# A fitted model's guesses for real and hypothetical materials (not simulated directly)

K2P7I11 (P1) was studied in ML-r²SCAN+rVV10, where its formation enthalpy equals -0.35 eV/atom.

the junction between In0.1875Al0.6875Ga0.125N and MgxZn1−xO (x = 0.1875) (substrate: ZnO(10−10)) was studied in ML-HSE06 with spin–orbit coupling (remark: this method failed a lab check), where its barrier height for holes going from In0.1875Al0.6875Ga0.125N to Mg0.1875Zn0.8125O equals -0.15 eV.

MgPtWSe3S3 (R3m) was studied in ML-r2SCAN, where its electronic dielectric constant equals 10.4.

Within ML-r2SCAN, MgZnPI (Pnma) is found to have an estimated band gap of 2.62 eV.

Within ML-r2SCAN, amorphous C65Y28Al7 oxynitride with 15% N (remark: a learned potential made the glass) is found to have a static dielectric constant of 10.3.

rosiaite-type PbSb2O6(10-12) grown on HfO2(010) [Pbca] was studied in ML-r²SCAN+rVV10 (remark: this method failed a lab check), where its work of separation equals 1.82 J/m².

N migration by the vacancy mechanism in TlScHf2N2 (P63/mmc) (path: the easiest) was studied in ML-r²SCAN on a learned potential's paths, where its migration barrier equals 3.35 eV.

non-crystalline Ge0.46S0.34Sn0.2 was studied in ML-r²SCAN with HSE06's shift (remark: a learned potential made the glass; this method failed a lab check), where its estimated optical band gap E_g from the Tauc plot equals 0.53 eV.